Machine-learning estimates, not calculations

crystal	space group	system	method	remark	result
AsGa	-	complex formed by a Sn-for-Ga substitution and a Nb-for-Ga substitution (Sn_Ga–Nb_Ga)	ML-hybrid DFT (HSE06)	shallow levels aren't counted	transition level above valence band (+3/+2) 0.11 eV
hexagonal La2O3	No. 164	migration of the Te interstitial, q = +4	ML-predicted hybrid DFT (HSE06)	-	migration barrier 1.8 eV
monoclinic Ga2O3	-	complex formed by interstitial Co and a Cl-for-O substitution (Co_i–Cl_O)	ML-estimated hybrid DFT (HSE06)	-	binding energy (positive if they attract) (Fermi level at mid-gap) -0.96 eV
bixbyite In2O3	No. 206	vacancy-assisted diffusion of substitutional Sr on In sites, q = -4	ML-DFT (r2SCAN)	-	migration barrier 2.39 eV
ordered Hf0.5Zr0.5O2	No. 7	complex formed by a Hf interstitial and an Y-for-Zr substitution (Hf_i–Y_Zr), an ordered alloy	ML-estimated hybrid DFT (HSE06)	-	binding energy (positive if they attract) (Y_Zr(-1) + Hf_i(+3) → Y_Zr–Hf_i(+2)) 0.73 eV
alpha-quartz SiO2	P3221	vacancy of Si next to interstitial Cu	ML-hybrid DFT (HSE06)	-	binding energy (positive if they attract) (v_Si(-4) + Cu_i(+1) → v_Si–Cu_i(-3)) 5.4 eV
ferroelectric orthorhombic HfO2	-	complex formed by a C-for-Hf substitution and an As-for-O substitution (C_Hf–As_O)	ML-estimated hybrid DFT (HSE06)	shallow levels aren't counted	transition level below conduction band (-3/-5) 0.72 eV
2H-Se2W	No. 194	complex formed by a Zn-for-W substitution and a Hf-for-W substitution (Zn_W–Hf_W)	estimated hybrid DFT (HSE06)	-	binding energy (positive if they attract) (Fermi level at the conduction band's bottom) -1.46 eV
α-OSn	-	complex formed by interstitial H and a Hf-for-Sn substitution (H_i–Hf_Sn)	surrogate hybrid DFT (HSE06)	-	binding energy (positive if they attract) (Fermi level at mid-gap) 0.15 eV
OZn	-	complex formed by interstitial F and a Li-for-Zn substitution (F_i–Li_Zn)	ML-predicted hybrid DFT (HSE06)	-	binding energy (positive if they attract) (Fermi level at the valence band's top) 1.22 eV
4H-SiC	P63mc	P on Si's site next to interstitial Na	estimated hybrid DFT (HSE06)	-	binding energy (positive if they attract) (Fermi level at mid-gap) -0.51 eV
monoclinic O2Zr	-	complex formed by a F-for-O substitution and a Ba-for-Zr substitution (F_O–Ba_Zr)	ML-predicted hybrid DFT (HSE06)	shallow levels aren't counted	transition level above valence band (+1/-1) 1.44 eV
GaN	-	complex formed by interstitial Mn and a C-for-N substitution (Mn_i–C_N)	ML-predicted hybrid DFT (HSE06)	-	binding energy (positive if they attract) (C_N(-1) + Mn_i(0) → C_N–Mn_i(-1)) 0.32 eV
sapphire (Al2O3)	-	complex formed by a N-for-O substitution and an In-for-Al substitution (N_O–In_Al)	ML-estimated hybrid DFT (HSE06)	shallow levels aren't counted	transition level above valence band (0/-1) 2.95 eV
MgO	-	vacancy-assisted diffusion of substitutional Sn on Mg sites, q = -2	estimated DFT (r2SCAN)	-	migration barrier 2.38 eV
zinc-blende AlAs	F-43m	Se on As's site next to Zr on Al's site	ML-predicted hybrid DFT (HSE06)	-	binding energy (positive if they attract) (between neutral defects) 0.94 eV
InP	-	complex formed by interstitial O and interstitial H (O_i–H_i)	estimated hybrid DFT (HSE06)	-	binding energy (positive if they attract) (H_i(+1) + O_i(0) → H_i–O_i(+1)) 0.43 eV
HfSiO4	I41/amd	Cu on Hf's site next to W on Si's site	surrogate hybrid DFT (HSE06)	shallow levels aren't counted	transition level above valence band (+1/0) 1.32 eV
InGaZnO4	P2/m	Mg on In's site next to Si on Ga's site, an ordered alloy	ML-predicted hybrid DFT (HSE06)	shallow levels aren't counted	transition level above valence band (+1/0) 0.22 eV
TiO2	P42/mnm	Br migration by the vacancy mechanism, rutile, on O's site, paired with a vacancy of O, charge +3	ML-DFT (r2SCAN)	-	migration barrier 1.6 eV
AlN	-	complex formed by a Ta-for-Al substitution and an As-for-N substitution (Ta_Al–As_N)	ML-estimated hybrid DFT (HSE06)	-	binding energy (positive if they attract) (As_N(+2) + Ta_Al(+2) → As_N–Ta_Al(+4)) -1.2 eV
zinc-blende ZnSe	F-43m	F on Se's site next to Mg on Zn's site	ML-estimated hybrid DFT (HSE06)	-	binding energy (positive if they attract) (between neutral defects) 0.46 eV
2H-MoS2	No. 194	complex formed by a Ge-for-Mo substitution and a Ca-for-Mo substitution (Ge_Mo–Ca_Mo)	ML-estimated hybrid DFT (HSE06)	-	binding energy (positive if they attract) (Ca_Mo(-2) + Ge_Mo(-1) → Ca_Mo–Ge_Mo(-3)) -0.38 eV
LiTaO3	R3c	S migration by the vacancy mechanism, rhombohedral, on O's site, paired with a vacancy of O, charge 0	ML-estimated hybrid DFT (HSE06)	-	migration barrier 3.58 eV